formula & theory & remark & electron barrier from the first layer into the second [eV] \\
\hline
HgMgTe (Hg content 31.25%)/CdSTe (Te content 75%) heterostructure (substrate: CdTe(001)) & ML-HSE06 with spin–orbit coupling & this method failed a lab check & -0.39 \\
In0.3125Al0.625Ga0.0625P/Hg0.125Zn0.875S0.6875Se0.3125 heterostructure (substrate: GaAs(001)) & ML-HSE06 with spin–orbit coupling & this method failed a lab check & -0.20 \\
InGaP (In content 75%)/InGaAs (In content 12.5%) heterostructure (substrate: GaAs(001)) & ML-HSE06 with spin–orbit coupling & this method failed a lab check & -0.09 \\
In0.3125Ga0.6875As0.375Sb0.625/InAs heterostructure (substrate: InAs(110)) & ML-HSE06 with spin–orbit coupling & this method failed a lab check & -0.45 \\
SiGe (Ge content 25%)/InGaP (In content 37.5%) heterostructure (substrate: GaAs(001)) & ML-HSE06 with spin–orbit coupling & this method failed a lab check & 0.64 \\
AlP0.1875Sb0.8125/In0.3125Al0.6875As on InAs(001) & ML-HSE06 with spin–orbit coupling & this method failed a lab check & -0.30 \\
GaAs0.9375P0.0625/Al0.375Ga0.625As0.1875P0.8125 on In0.3125Al0.25Ga0.4375As(110) & ML-HSE06 with spin–orbit coupling & this method failed a lab check & 0.31 \\
In0.4375Ga0.5625As0.1875P0.8125/ZnSe heterostructure (substrate: ZnSe(001)) & ML-HSE06 with spin–orbit coupling & this method failed a lab check & 0.06 \\
Zn0.25Cd0.75S0.5Se0.5/AlSb heterostructure (substrate: InP(001)) & ML-HSE06 with spin–orbit coupling & this method failed a lab check & 0.87 \\
In0.9375Ga0.0625As0.9375Sb0.0625/AlSb heterostructure (substrate: GaSb(110)) & ML-HSE06 with spin–orbit coupling & this method failed a lab check & 1.43 \\
GaAs/Si0.96875Sn0.03125 on GaAs(001) & ML-HSE06 with spin–orbit coupling & this method failed a lab check & -0.56 \\
InAs0.375P0.625/Zn0.375Cd0.625Se0.625Te0.375 on InAs0.5P0.5(001) & ML-HSE06 with spin–orbit coupling & this method failed a lab check & 0.29 \\
In0.3125Ga0.6875P/Al0.6875Ga0.3125As on AlAs0.5625P0.4375(001) & ML-HSE06 with spin–orbit coupling & this method failed a lab check & -0.13 \\
MgSe/Al0.375Ga0.625As0.8125Sb0.1875 on InP(001) & ML-HSE06 with spin–orbit coupling & this method failed a lab check & -0.31 \\
GaAsSb (Sb content 43.75%)/InAlAs (In content 37.5%) heterostructure (substrate: In0.6875Al0.3125P(001)) & ML-HSE06 with spin–orbit coupling & this method failed a lab check & 0.18 \\
Al0.875Ga0.125Sb/In0.0625Ga0.9375Sb on In0.25Ga0.75Sb(110) & ML-HSE06 with spin–orbit coupling & this method failed a lab check & -0.72 \\
In0.75Ga0.25As0.625Sb0.375/AlPSb (Sb content 68.75%) heterostructure (substrate: InP(001)) & ML-HSE06 with spin–orbit coupling & this method failed a lab check & 0.72 \\
Al0.125Ga0.875As/Al0.25Ga0.75As on GaAs(110) & ML-HSE06 with spin–orbit coupling & this method failed a lab check & 0.10 \\
ZnMgSe (Zn content 75%)/AlAsP (P content 6.25%) heterostructure (substrate: Si(001)) & ML-HSE06 with spin–orbit coupling & this method failed a lab check & -0.02 \\
InGaSb (In content 50%)/In0.9375Al0.0625As0.875Sb0.125 heterostructure (substrate: GaSb(001)) & ML-HSE06 with spin–orbit coupling & this method failed a lab check & -0.71 \\
CdTe/MgSeTe (Te content 18.75%) heterostructure (substrate: CdTe(110)) & ML-HSE06 with spin–orbit coupling & this method failed a lab check & 0.17 \\
Al0.9375Ga0.0625As0.5625P0.4375/InAs on GaAs(001) & ML-HSE06 with spin–orbit coupling & this method failed a lab check & -0.58 \\
In0.5625Al0.4375As0.875Sb0.125/AlAs0.25Sb0.75 on GaAs(001) & ML-HSE06 with spin–orbit coupling & this method failed a lab check & 0.05 \\
InGaAs (In content 68.75%)/InAlAs (In content 31.25%) heterostructure (substrate: Ge(110)) & ML-HSE06 with spin–orbit coupling & this method failed a lab check & 0.57 \\
GaAs0.125P0.875/Al0.5Ga0.5As0.625P0.375 on GaAs(001) & ML-HSE06 with spin–orbit coupling & this method failed a lab check & 0.09 \\
AlGaN (Al content 43.75%)/InAlN (In content 6.25%) heterostructure (substrate: Al0.25Ga0.75N(0001)) & ML-HSE06 with spin–orbit coupling & this method failed a lab check & 0.47 \\
InGaAs (In content 75%)/InAlAs (In content 50%) heterostructure (substrate: GaAs(001)) & ML-HSE06 with spin–orbit coupling & this method failed a lab check & 0.67 \\
MgS/InP on Ge(110) & ML-HSE06 with spin–orbit coupling & this method failed a lab check & -0.76 \\
In0.3125Al0.6875As0.375Sb0.625/In0.875Al0.125As on GaSb(110) & ML-HSE06 with spin–orbit coupling & this method failed a lab check & -1.09 \\
In0.5Al0.0625Ga0.4375P/AlAs0.625P0.0625Sb0.3125 on GaAs(110) & ML-HSE06 with spin–orbit coupling & this method failed a lab check & -0.27 \\
Al0.9375Ga0.0625As0.625P0.375/AlGaP (Al content 87.5%) heterostructure (substrate: Al0.25Ga0.75P(110)) & ML-HSE06 with spin–orbit coupling & this method failed a lab check & 0.09 \\
ZnTe/Hg0.5Zn0.0625Cd0.4375Te on CdTe(110) & ML-HSE06 with spin–orbit coupling & this method failed a lab check & -0.76 \\